Predictions of a model fitted to DFT

the BP(110)/VNi2Ga interface was studied in ML-r²SCAN with HSE06 band edges (remark: this method failed a lab check), where its Schottky barrier to the conduction band equals 1.34 eV.

Within ML-r²SCAN with HSE06 band edges, the O-terminated diamond(111)/ScRh interface (remark: this method failed a lab check) is found to have a Schottky barrier to the conduction band of 4.18 eV.

Within ML-r²SCAN with HSE06 band edges, the H-terminated diamond(001)/Mo2N interface (remark: this method failed a lab check) is found to have a Schottky barrier to the conduction band of 4.80 eV.

Within ML-r²SCAN with HSE06 band edges, the H-terminated diamond(111)/NbPd3 interface (remark: this method failed a lab check) is found to have a Schottky barrier to the conduction band of 4.62 eV.

the Si(111)/PdSn4 interface, with Ca segregated at the interface was studied in ML-r²SCAN with HSE06 band edges (remark: this method failed a lab check), where its Schottky barrier to the conduction band equals 0.53 eV.

the β-Ga2O3(100)/Sn interface was studied in ML-r²SCAN with HSE06 band edges (remark: this method failed a lab check), where its Schottky barrier to the conduction band equals 0.61 eV.

PtPb4 on In2AsP(001) was studied in ML-r²SCAN with HSE06 band edges (remark: this method failed a lab check), where its Schottky barrier to the conduction band equals 0.09 eV.

Within ML-r²SCAN with HSE06 band edges, ZrZn on AlP(110) (remark: this method failed a lab check) is found to have a Schottky barrier to the conduction band of 0.50 eV.

Within ML-r²SCAN with HSE06 band edges, the diamond(001)/Ni2In3 interface (remark: this method failed a lab check) is found to have a Schottky barrier to the conduction band of 4.44 eV.

Within ML-r²SCAN with HSE06 band edges, the c-BN(110)/TiNi2Ga interface (remark: this method failed a lab check) is found to have a Schottky barrier to the conduction band of 2.98 eV.

Within ML-r²SCAN with HSE06 band edges, the AlGaAs2(110)/ScPd2Ga interface (remark: this method failed a lab check) is found to have a Schottky barrier to the conduction band of 0.79 eV.

VFe on SiGe(001) was studied in ML-r²SCAN with HSE06 band edges (remark: this method failed a lab check), where its Schottky barrier to the conduction band equals 0.63 eV.

Within ML-r²SCAN with HSE06 band edges, the AlN(000-1)/GdB6 interface (remark: this method failed a lab check; 4f levels left out) is found to have a Schottky barrier to the conduction band of 2.56 eV.

Within ML-r²SCAN with HSE06 band edges, the Ge(001)/Ru2Si interface (remark: this method failed a lab check) is found to have a Schottky barrier to the conduction band of 0.62 eV.

the diamond(110)/YSi interface was studied in ML-r²SCAN with HSE06 band edges (remark: this method failed a lab check), where its Schottky barrier to the conduction band equals 4.22 eV.

the SiGe(110)/K interface was studied in ML-r²SCAN with HSE06 band edges (remark: this method failed a lab check), where its Schottky barrier to the conduction band equals 0.84 eV.

the AlAs(001)/Zr2Cu interface was studied in ML-r²SCAN with HSE06 band edges (remark: this method failed a lab check), where its Schottky barrier to the conduction band equals 0.62 eV.

the InGaP2(001)/Ti3AlC2 interface was studied in ML-r²SCAN with HSE06 band edges (remark: this method failed a lab check), where its Schottky barrier to the conduction band equals 0.61 eV.

Within ML-r²SCAN with HSE06 band edges, the SiGe(110)/ZrZn2 interface (remark: this method failed a lab check) is found to have a Schottky barrier to the conduction band of 0.53 eV.

Within ML-r²SCAN with HSE06 band edges, ScP on β-Ga2O3(001) (remark: this method failed a lab check) is found to have a Schottky barrier to the conduction band of 0.15 eV.

Within ML-r²SCAN with HSE06 band edges, the 6H-SiC(000-1)/Mg2Au interface (remark: this method failed a lab check) is found to have a Schottky barrier to the conduction band of 1.24 eV.

Within ML-r²SCAN with HSE06 band edges, the diamond(111)/VN interface (remark: this method failed a lab check) is found to have a Schottky barrier to the conduction band of 4.31 eV.

the Si(111)/Zr3Ir interface, with Ag segregated at the interface was studied in ML-r²SCAN with HSE06 band edges (remark: this method failed a lab check), where its Schottky barrier to the conduction band equals 0.31 eV.

Within ML-r²SCAN with HSE06 band edges, the H-terminated diamond(110)/Mo3Os interface (remark: this method failed a lab check) is found to have a Schottky barrier to the conduction band of 4.79 eV.